At the ML-r2SCAN+rVV10 level, non-crystalline (La2O3)0.379(HfO2)0.234(TiO2)0.234(ZrO2)0.152 (remark: a learned potential made the glass) shows a mean coordination of the cations of 6.54. According to ML-r2SCAN meta-GGA, LaNiC (I422) has a lowest plasma frequency of 2.40 eV. According to ML-r2SCAN meta-GGA, Mn2PdPtLa2W2 (P-4m2) has a formation energy with spin-orbit coupling of -0.22 eV/atom. At the ML-r2SCAN meta-GGA level, Na3Y2(AlO3)3 (Amm2) shows a r2SCAN gap without the coupling of 4.24 eV.